Crystal, Space group, Case, Theory, Median speed (heat carriers) [km/s]
NdEr3S6, P21/m, at 300 K, ML-r2SCAN meta-GGA, 2.23
ZnAl4O7, C2/c, at 300 kelvin, ML-r2SCAN meta-GGA, 3.55
GaOF, Pmmn, at 300 kelvin, ML-r2SCAN+rVV10, 3.53
K3V2Sn3Br6F9, P1, at 300 kelvin, ML-r2SCAN+U+rVV10, 1.42
FrCuMgSe2, Cmme, at 300 kelvin, ML-r2SCAN+rVV10, 1.36
TaCo2BiPO7, P63/mmc, at 300 K, ML-r2SCAN meta-GGA, 2.31
Ca3Pb2O7, Cmc2_1, at 300 kelvin, ML-r2SCAN meta-GGA, 2.59
calcium diselenite, P2_1/c, at 300 kelvin, ML-r2SCAN meta-GGA, 1.96
Mg4Mn3CdSe8, Cm, at 300 kelvin, ML-r2SCAN+rVV10, 2.02
Bi2Ge3Te6, R3m, at 300 kelvin, ML-r2SCAN+rVV10, 1.22
SrMgB2O5, P21/c, at 300 K, ML-r2SCAN meta-GGA, 2.98
RbB2(CN2)2F3, C2/c, at 300 kelvin, ML-r2SCAN meta-GGA, 2.45